Calculated results with some random noise added

Formula & System & Theory & Remark & Thermodynamic -2/-4 level above the valence band [eV] \\
\hline
m-HfO2 & Sn replacing a Hf atom next to an O atom at an interstitial site & approximate HSE06 & the host may rearrange around Sn_Hf–O_i(-4) & 4.57 \\